ML-HSE gives Cs2SnP2 (cesium tin phosphide) [#72] an electronic permittivity of 5.21. ML-r2SCAN+rVV10 gives a RhTe2 contact to single-layer WSSe (Se side down) a unrelaxed work of separation of 0.31 J/m². ML-r2SCAN+rVV10 gives melt-quenched amorphous Si–B–O–N (25.6 at.% Si, 11 at.% B, 55.2 at.% O and 8.3 at.% N) (remark: a learned potential made the glass) a Young's modulus of 65 GPa. ML-r²SCAN predicts that melt-quenched amorphous Pb–Ti–O (23.5 at.% Pb, 17.7 at.% Ti and 58.8 at.% O) (remark: a learned potential made the glass) has a static dielectric constant of 24.2. ML-r²SCAN predicts that melt-quenched amorphous Ge–W–O (23.1 at.% Ge, 7.7 at.% W and 69.2 at.% O) (remark: a learned potential made the glass) has a static dielectric constant of 6.61. ML-r²SCAN predicts that Ca13CrGe2N13 [#14] has a bulk modulus of 90 GPa. an ML model of a dielectric-dependent hybrid + SOC predicts that SrTiO3/CaTiO3 on KTaO3(001) (remark: this method failed a lab check) has an electron barrier from the first layer into the second of 0.13 eV. an ML model of the study of adsorption in HSE06 (starting from r2SCAN's structures) predicts that a lutetia(010) slab [#70] has an adsorption energy of S by HSE06 of 0.11 eV.